Neural-network predictions for materials that may not exist:

With ML-r²SCAN+rVV10, we obtain for the (001) surface of TiPdSn (space group P-4m2) an E_surf of 1.9 J m⁻².

With ML-r2SCAN meta-GGA, we obtain for V6MnAl(211) surface (space group Pm-3, #200) an E_surf of 2.7 J m⁻².

With ML-r2SCAN meta-GGA, we obtain for the (110) surface of Cr2IrMg (space group Fm-3m) an E_surf of 1.8 J m⁻².

With ML-r2SCAN meta-GGA, we obtain for ThFe2AlGe(102) surface (space group I4mm, #107) an E_surf of 1.5 J m⁻².

With ML-r2SCAN meta-GGA, we obtain for La6Co2Hg(110) surface (space group Immm, #71) an E_surf of 0.7 J m⁻².

With ML-r2SCAN meta-GGA, we obtain for Ti8WSn2(010) surface (space group Immm, #71) an E_surf of 1.7 J m⁻².

Calculations on the (01-1) surface of Al3Ag2TeP2WS4 (space group P-1) with ML-r2SCAN meta-GGA yield an E_surf of 0.4 J m⁻².

With ML-r2SCAN meta-GGA, we obtain for Ti3Tc(110) surface (space group Fm-3m, #225) an E_surf of 2.0 J m⁻².